Surrogate-model predictions

{"formula": "LaAlO3", "sg": "R-3c", "case": "Cd migration by the interstitial mechanism, rhombohedral, charge 0", "xc": "ML-estimated r²SCAN", "migration barrier [eV]": 0.99}
{"formula": "quartz (SiO₂)", "sg": "#154", "case": "pair made of a Ca substitutional on Si and a Ca substitutional on Si", "xc": "surrogate HSE06", "binding energy (positive if they attract) (Fermi level at mid-gap) [eV]": -0.29}
{"formula": "monoclinic HfO₂", "sg": "#14", "case": "pair made of the Cu interstitial and a Li substitutional on Hf", "xc": "estimated HSE06", "binding energy (positive if they attract) (Li_Hf(-3) + Cu_i(+1) → Li_Hf–Cu_i(-2)) [eV]": 1.91}
{"formula": "CoSi2", "sg": "Fm-3m", "case": "Pd migration by the vacancy mechanism, fluorite-type, on Si's site, paired with a vacancy of Si", "xc": "estimated r²SCAN", "migration barrier [eV]": 1.8}
{"formula": "wurtzite ZnO", "sg": "#186", "case": "pair made of the N interstitial and a Li substitutional on Zn", "xc": "ML-estimated HSE06", "binding energy (positive if they attract) (Li_Zn(-1) + N_i(+1) → Li_Zn–N_i(0)) [eV]": 1.3}
{"formula": "baddeleyite (ZrO₂)", "case": "pair made of a Re substitutional on Zr and a C substitutional on O", "xc": "ML-HSE06", "binding energy (positive if they attract) (C_O(-2) + Re_Zr(+1) → C_O–Re_Zr(-1)) [eV]": 1.61}
{"formula": "4H-SiC", "case": "pair made of a vanadium substitutional on Si and a Be substitutional on C", "xc": "ML-HSE06", "binding energy (positive if they attract) (Be_C(-1) + vanadium_Si(0) → Be_C–vanadium_Si(-1)) [eV]": 1.69}
{"formula": "monoclinic ordered Hf₀.₅Zr₀.₅O₂", "sg": "#7", "case": "pair made of a Zn substitutional on Zr and a Sc substitutional on Hf, ordered alloy structure", "xc": "ML-estimated HSE06", "binding energy (positive if they attract) (Sc_Hf(-1) + Zn_Zr(-2) → Sc_Hf–Zn_Zr(-3)) [eV]": -0.2}
{"formula": "rocksalt TiC", "case": "migration of the As_Ti–V_Ti pair", "xc": "surrogate r²SCAN", "migration barrier [eV]": 4.48}
{"formula": "WSe2", "sg": "P63/mmc", "case": "Fe migration by the interstitial mechanism, bulk 2H, charge +1", "xc": "ML-r²SCAN", "migration barrier [eV]": 0.89}
{"formula": "InGaZnO4", "sg": "P2/m", "case": "Ag on In's site next to Y on Ga's site, an ordered alloy", "xc": "ML-HSE06", "remark": "shallow levels aren't counted", "transition level above valence band (+1/0) [eV]": 0.36}
{"formula": "zircon-type ZrSiO₄", "case": "Asᵢ diffusion, +1 charge state", "xc": "ML-estimated HSE06", "migration barrier [eV]": 0.67}